Machine-learning estimates, not calculations

P63/mmc Ti2AlC(0001) on Fd-3m LaRh2(110); ML-predicted r2SCAN+rVV10; work of separation W_sep 4.18 J/m²
fcc copper(111)/cubic cesium hexachlorostannate (111) stack; ML-predicted r2SCAN+rVV10 (remark: this method failed a lab check: work of separation); work of separation W_sep 0.65 J/m²
pyrochlore bismuth ruthenate (111)/cubic cobalt disilicide (111) stack; ML-predicted r2SCAN+rVV10; work of separation W_sep 3.12 J/m²
cubic SrN₂O₆(110)/cubic HfPdSn(110) stack; ML-predicted r2SCAN+rVV10; work of separation W_sep 1.83 J/m²
monoclinic Pd₇Se₂(100)/cubic SrPd₂(111) stack; ML-predicted r2SCAN+rVV10; work of separation W_sep 2.61 J/m²
B1 holmium monosulfide (100)/mullite-type Bi₂Al₄O₉(010) stack; ML-predicted r2SCAN+rVV10 (remark: this method failed a lab check: work of separation); work of separation W_sep 0.85 J/m²
cuprite cuprous oxide (111)/6H silicon carbide (0001)A stack; ML-predicted r2SCAN+rVV10; work of separation W_sep 2.82 J/m²
rhombohedral alumina(011̄2)/antifluorite sodium telluride (110) stack; ML-predicted r2SCAN+rVV10; work of separation W_sep 0.5 J/m²